Calculated results with some random noise added

With approximate HSE06, we obtain for a complex of germanium replacing an aluminum atom and a Zn_Al substitution in α-Al2O3 a binding energy (attraction positive) for Ge_Al(+1) + Zn_Al(+1) → Ge_Al–Zn_Al(+2) of -0.16 eV.

Calculations on Si on C's site next to interstitial F in 4H-SiC with approximate HSE06 yield a binding energy for Si_C(+1) + F_i(+1) + h⁺ → Si_C–F_i(+3) of 2.6 eV.

With approximate HSE06, we obtain for a complex of a vacant Hf site and the O vacancy in ferroelectric orthorhombic HfO2 (remark: v_Hf(-4) may not be converged; v_Hf can rearrange into a lower defect) an association energy for v_Hf(-4) + v_O(+2) → v_Hf–v_O(-2) of 3.35 eV.

Calculations on the Ge_Si-O_N pair in β-Si3N4 with approximate HSE06 (remark: the host may rearrange around Ge_Si–O_N(-3); some electrons of Ge_Si–O_N(-3) may be the host's own; the host may rearrange around O_N(-1)) yield an energy released by the reaction Ge_Si(-2) + O_N(-1) → Ge_Si–O_N(-3) of 0.57 eV.